Machine-learning estimates for possibly hypothetical materials (not simulated directly):

At the ML-HSE06 on a learned potential's paths level, O migration by the vacancy mechanism in BaCa2Ge3O9 [P-1] (charge: -2, path: the easiest) shows a diffusion barrier of 0.73 eV.
At the ML-DFT-r2SCAN level, Ag3BiSe3 (silver bismuth selenide) [R3c, No. 161] shows an electronic dielectric permittivity εel (r2SCAN meta-GGA) of 10.8.
According to ML-r²SCAN with HSE06 band edges, PtBi2 deposited on InAs(100) (remark: this method failed a lab check) has an n-SBH of -0.28 eV.
At the ML-r²SCAN+U level, Sr7ZnW16O48 (strontium zinc tungsten oxide) [Cm, No. 8] shows a hole eff. mass of 9.4 mₑ.
According to ML-DFT-r2SCAN, SrHf3C2N2 [R3m] has a bulk modulus B0 of 200 GPa.
At the ML-r²SCAN with HSE06's shift level, amorphous 43.9Al2O3-56.1GeO2 (mol%) (remark: a learned potential made the glass; this method failed a lab check) shows a predicted Tauc band gap of 4.60 eV.
At the ML-HSE06+SOC level, an In0.125Al0.5Ga0.375As/InxGa1−xP (x = 0.75) heterostructure, coherently strained to (001)-oriented GaAs (remark: this method failed a lab check) shows an Ec(second layer) - Ec(first layer) of -0.39 eV.
At the ML model of the study of a defect (r²SCAN, against HSE06's band edges) level, the Sc_Cu defect in Cu2GeTeS2 [Imm2, No. 44] (remark: further charges may be stable) shows a defect formation energy at mid-gap under the most favorable growth conditions of 2.19 eV.
According to ML-r²SCAN+U+rVV10, PaMo3O10 (protactinium molybdenum oxide) [P6mm, No. 183] has a hole eff. mass of 3.2 mₑ.
At the ML-r²SCAN with HSE06 band edges level, the Mo_Zr defect in beta-ZrMo2O8 (remark: further charges may be stable) shows a transition level ε(0/+1) measured from the VBM of 2.98 eV.
At the ML-r²SCAN with HSE06 band edges level, the O_i defect in Cu6TiO8 (copper titanium oxide) [Fm-3m, No. 225] (remark: further charges may be stable) shows a transition level ε(-1/0) measured from the VBM of 1.46 eV.
According to ML-DFT-r2SCAN, an AcAl2InTeO9(001) slab [P-4, No. 81] (from the bulk band edges) has an ionization potential of 5.55 eV.